Predictions of a model fitted to DFT for real and hypothetical materials (not calculations):

crystal, theory, remark, Schottky barrier to the conduction band [eV]
ScGa₂/GaN (0001) metal-semiconductor junction, ML-r2SCAN with HSE06 band edges, this method failed a lab check, 0.7
LaGa2 on InP(001), ML-r2SCAN with HSE06 band edges, this method failed a lab check, 0.1
Ru₂B₃/4H-SiC (0001) metal-semiconductor junction, ML-r2SCAN with HSE06 band edges, this method failed a lab check, 1.4
Pd₂As/ZnSe (110) metal-semiconductor junction, ML-r2SCAN with HSE06 band edges, this method failed a lab check, 1.2
HfRh/CdSe (0001) metal-semiconductor junction, ML-r2SCAN with HSE06 band edges, this method failed a lab check, -0.4
ErAs/3C-SiC (100) metal-semiconductor junction, ML-r2SCAN with HSE06 band edges, this method failed a lab check; 4f levels left out, 0.5
PdTe2 on SiGe(001), ML-r2SCAN with HSE06 band edges, this method failed a lab check, 0.7
Zr₃Cu₄Si₂/Cd₂SeTe (001) metal-semiconductor junction, ML-r2SCAN with HSE06 band edges, this method failed a lab check, 0.0
Fe2CuGe2 on Si(001), ML-r2SCAN with HSE06 band edges, this method failed a lab check, 0.5
Sc₃RuC₄/β-Ga₂O₃ (001) metal-semiconductor junction, ML-r2SCAN with HSE06 band edges, this method failed a lab check, -0.1
CuSe₂/F-terminated diamond (111) metal-semiconductor junction, ML-r2SCAN with HSE06 band edges, this method failed a lab check, 1.5
Ta₃Sn/O-terminated diamond (110) metal-semiconductor junction, ML-r2SCAN with HSE06 band edges, this method failed a lab check, 3.4
ScSi/ZnO (0001) metal-semiconductor junction, ML-r2SCAN with HSE06 band edges, this method failed a lab check, -0.6
HfIr3 on AlSb(001), ML-r2SCAN with HSE06 band edges, this method failed a lab check, 1.0
ZrOs/3C-SiC (110) metal-semiconductor junction, ML-r2SCAN with HSE06 band edges, this method failed a lab check, 0.4
Y₃Ge₅/N-terminated diamond (111) metal-semiconductor junction, ML-r2SCAN with HSE06 band edges, this method failed a lab check, 1.4